Values estimated by a neural network (not calculations).

| crystal | space group | case | method | remark | result |
|---|---|---|---|---|---|
| AlAu₃ | Pm3̄n, cubic | - | ML-DFT (r2SCAN) | - | B0 142 GPa |
| NaNO3 | R-3c | - | ML-DD-r2SCANH | - | predicted VBM–CBM gap 8.40 eV |
| Fm-3m Cs2ZrCl6(110) on C2/c Nb2O5(001) | - | - | ML-r2SCAN+rVV10 with HSE06 band edges | - | valence band offset Ev(film) − Ev(substrate) 0.45 eV |
| ZrFrCs₂OF₅ | I4mm, tetragonal | - | ML-DFT (r2SCAN) | - | valence-band hole effective mass 4.2 mₑ |
| La8CoRhPt2 | R-3m | - | ML-DFT (r2SCAN) | - | modulus of rigidity (G) 12.4 GPa |
| CoTaB | Pnma, orthorhombic | - | ML-DFT (r2SCAN) | - | ΔEf -0.60 eV atom⁻¹ |
| FeSi₁₄H₁₂ | P3, trigonal | - | ML-DFT (r2SCAN) | - | valence-band hole effective mass 2.77 mₑ |
| Cmcm InPO4(010) on P-4m2 CdZnTe2(100) [zincblende (110)] | - | - | ML-r2SCAN+rVV10 | this method failed a lab check | interfacial work of separation 0.69 J m-2 |
| Ni₂Zn₃Cs | Cmcm, orthorhombic | (110) surface | ML-RPBE | - | RPBE-calculated carbon adsorption energy ΔE_C* 2.89 eV |
| ReCuNaCl₆ | Pnnm, orthorhombic | - | ML-r2SCAN and r2SCAN+rVV10 | - | static k value 6.52 |
| a-La₀.₅Si₀.₅O₀.₉₄₉N₀.₅₃₄ | - | - | ML-DFT (r2SCAN) | a learned potential made the glass | formation energy -2.64 eV atom⁻¹ |
| I4mm BaSrTi2O6(100) [perovskite (110)] on Fm-3m CaF2(110), fit 3 | - | - | ML-r2SCAN+rVV10 with HSE06 band edges | - | valence band offset Ev(film) − Ev(substrate) 3.25 eV |
| MnSO4 | Pmn21 | - | ML-r2SCAN, quasi-harmonic to first order | - | αV/3 at 300 K (r2SCAN) 12.2 ppm/°C |
| bilayer ZrAg₂Br₆ | - | - | ML-r2SCAN+rVV10 | this method failed a lab check | work of adhesion 0.232 J m-2 |
| EuAl₂H₈ | C2, monoclinic | - | ML-DFT (r2SCAN) | without LO-TO splitting | maximum zone-center phonon frequency (no LO-TO splitting) 1921 cm⁻¹ |
| CoFeS4 | P21/c | (10-1) surface | ML-r2SCAN+rVV10 | - | vacuum work function 5.09 eV |